Approximate values from a learned model for materials that may not exist (not simulated directly).

ML-DFT-r2SCAN run on tetragonal lead tin oxide Pb3Sn2O10 in I4/m, tetragonal finished: predicted logarithmic volume derivative of the minimum direct bandgap = -5.6 eV
ML-r2SCAN+rVV10 run on triclinic GaPTeSe3 in P1, triclinic finished: predicted logarithmic volume derivative of the minimum direct bandgap = 2.3 eV
ML-r2SCAN+rVV10 run on triclinic C9H11BrN2O in P-1, triclinic finished: predicted logarithmic volume derivative of the minimum direct bandgap = 0.7 eV
ML-r2SCAN+rVV10 run on hexagonal strontium selenide SrSe in P63/m, hexagonal finished: predicted logarithmic volume derivative of the minimum direct bandgap = 0.4 eV